Estimates from a network trained on simulations for real and hypothetical materials (not first-principles results)

1. ScNiBi (#216), V_Bi: ML-HSE (remark: further charges may be stable) (+/0) charge transition level above the VBM 0.1 eV
2. InTaO4 (#13), W_Ta: ML-HSE (remark: further charges may be stable) (+/0) charge transition level above the VBM 3.9 eV
3. CsTa3O6(SeO3)2 (#164), W_Ta: ML-DD-RSH-CAM (remark: further charges may be stable) (+/0) charge transition level above the VBM 4.1 eV
4. Ti2Ni2GaSb (I-42d), Se on Sb's site: ML-r2SCAN with HSE06 band edges (remark: further charges may be stable) (+/0) charge transition level above the VBM 0.7 eV
5. BaMg2Sb2 (#164), Bi_Sb: ML-HSE (remark: further charges may be stable) (+/0) charge transition level above the VBM 0.0 eV
6. Ca2GeTe2Se2 (P21/m), Sb on Ge's site: ML-r2SCAN+rVV10 with HSE06 band edges (remark: further charges may be stable) (+/0) charge transition level above the VBM 0.4 eV
7. SrHf2O2N2 (R3c), O vacancy: ML-r2SCAN with HSE06 band edges (remark: further charges may be stable) (+/0) charge transition level above the VBM 2.3 eV
8. RbDyO2 (#166), N_O: ML-r2SCAN with HSE06 band edges (remark: further charges may be stable; 4f levels left out) (+/0) charge transition level above the VBM 1.4 eV
9. Mg2P2Se6 (#148), F_Se: ML-DD-RSH-CAM (remark: further charges may be stable) (+/0) charge transition level above the VBM 0.9 eV
10. BaCu2V2O8 (#122), vanadium self-interstitial: ML-HSE (remark: further charges may be stable) (+/0) charge transition level above the VBM 2.8 eV
11. Sr5H5Br3Cl2O5 (#62), V_Br: ML-r2SCAN with HSE06 band edges (remark: further charges may be stable) (+/0) charge transition level above the VBM 4.7 eV
12. Pb5Ti5O14 (P1), F on O's site: ML-r2SCAN with HSE06 band edges (remark: further charges may be stable) (+/0) charge transition level above the VBM 0.9 eV
13. BaSb2O6 (P-31m), C on Sb's site: ML-r2SCAN with HSE06 band edges (remark: further charges may be stable) (+/0) charge transition level above the VBM 1.5 eV
14. ZnSiAs2 (#122), Si_Zn: ML-DD-RSH-CAM (remark: further charges may be stable) (+/0) charge transition level above the VBM 1.3 eV
15. HfTiO4 (P-1), Nb on Ti's site: ML-HSE (remark: further charges may be stable) (+/0) charge transition level above the VBM 3.9 eV
16. Mg3Ti2NiO8 (P-3m1), N on O's site: ML-r2SCAN with HSE06 band edges (remark: further charges may be stable) (+/0) charge transition level above the VBM 1.1 eV
17. Zn2HgGeAs5P (#24), V_P: ML-HSE (remark: further charges may be stable) (+/0) charge transition level above the VBM 0.4 eV
18. InSiP3 (#62), V_P: ML-HSE (remark: further charges may be stable) (+/0) charge transition level above the VBM 0.3 eV
19. LuGa3O6 (#61), O_Ga: ML-HSE (remark: further charges may be stable) (+/0) charge transition level above the VBM 1.7 eV
20. Zn4P6ON12 (I-43m), Cr on Zn's site: ML-HSE (remark: further charges may be stable) (+/0) charge transition level above the VBM 1.8 eV
21. B2SeS (#156), S_Se: ML-r2SCAN with HSE06 band edges (remark: further charges may be stable) (+/0) charge transition level above the VBM 0.0 eV
22. Li2CeAgBi2 (#164), V_Ce: ML-r2SCAN with HSE06 band edges (remark: further charges may be stable) (+/0) charge transition level above the VBM 0.0 eV
23. Li3Lu(BO3)2 (#14), V_O: ML-r2SCAN with HSE06 band edges (remark: further charges may be stable) (+/0) charge transition level above the VBM 3.4 eV
24. Y14O16(SeO4)5 (#5), O_i: ML-r2SCAN with HSE06 band edges (remark: further charges may be stable) (+/0) charge transition level above the VBM 1.1 eV